Learned estimates of DFT results

Calculations on Pm_Hg in ZnHgSe2 [No. 33] with ML-HSE06 (remark: further charges may be stable; 4f levels left out) yield a donor level (+/0) above Ev of 1.07 eV. Calculations on a hexagonal TlInS2(0001)/cubic Ge(100) heterostructure with ML-r2SCAN+rVV10 with HSE06 band edges yield a valence band offset Ev(TlInS2) − Ev(Ge) of -0.64 eV. With ML-r2SCAN+rVV10, we obtain for amorphous tungsten germanium oxide (W0.66Ge0.34O2.66) (remark: a learned potential made the glass) a gravimetric density of 4.90 g/cc. Calculations on Lu2BaF8 [No. 12] with ML-r2SCAN yield an ε∞ (r2SCAN) of 2.49. With ML-r2SCAN with HSE06 band edges, we obtain for RuGa on AlN(10-10) (remark: this method failed a lab check) an n-SBH of 2.88 eV. Calculations on Sn3Pt on amorphous SiO2 with ML-r2SCAN (remark: a learned potential made the glass; this method failed a lab check) yield an effective work function of 4.19 eV. With ML-r2SCAN+rVV10 with HSE06 band edges, we obtain for P63/mmc Os(10-10) on Pnma Sb2S3(100) (remark: this method failed a lab check) an n-SBH of 1.06 eV. Calculations on a bcc Cr(100)/monoclinic As2Se3(010) Schottky contact with ML-r2SCAN+rVV10 with HSE06 band edges (remark: this method failed a lab check) yield an n-SBH of 1.31 eV. Calculations on ThBaP2 [No. 166] with ML-HSE06 yield a predicted energy gap of 0.66 eV. With ML-r2SCAN on a learned potential's paths, we obtain for Sr vacancy migration in SnSr2O4 [No. 55] (ion charge: 2, path: the easiest) a migration energy barrier of 0.69 eV. With ML-r2SCAN, we obtain for V_Ge^{0} in Y5Ge2O12 [No. 12] (under germanium-rich conditions) a formation energy E_f of 7.45 eV. With ML-r2SCAN, we obtain for AuCsTe2 [No. 119] a ΔEf of -0.61 eV/atom. With ML-r2SCAN, we obtain for In3PtNi2Y3 [No. 189] an unscreened plasma frequency of 3.74 eV. With ML-r2SCAN, we obtain for RhCs5F8 [No. 123] a hole mass of 41 m_e. With ML-r2SCAN, we obtain for Zn2GeO4 [No. 62] an αV/3 at 300 K of 3.3 ×10⁻⁶ K⁻¹. With ML-PBEsol, we obtain for Bi4TiHf3 [No. 59] a resistivity ρ at 300 K of 35.9 micro-ohm cm.